ML estimates (not simulated directly):

Crystal  Theory  Remark  Result
interface of Bi0.5La0.5ScO3 with SrSn0.25Hf0.75O3, coherently strained to (001)-oriented PbZr0.25Sn0.75O3  an ML model of a dielectric-dependent hybrid+SOC  this method failed a lab check  conduction band offset (SrHf0.75Sn0.25O3 relative to La0.5Bi0.5ScO3) 1.59 eV
interface of PbTi0.5Sn0.5O3 with SrHfO3, coherently strained to (001)-oriented KTaO3  an ML model of a dielectric-dependent hybrid+SOC  this method failed a lab check  conduction band offset (SrHfO3 relative to PbSn0.5Ti0.5O3) 2.05 eV